triclinic Zr₂Ir₂PdRhAu₂ (space group P1, No. 1), rhodium–palladium anti-site defect pair, charge: 0 | ML-DFT (r2SCAN) | swap energy ΔE_swap for two nearby atoms -0.2 eV
monoclinic C₁₀H₁₃N₅O₄ (space group P2₁, No. 4) | ML-r2SCAN+rVV10 | m_e* 9 m_e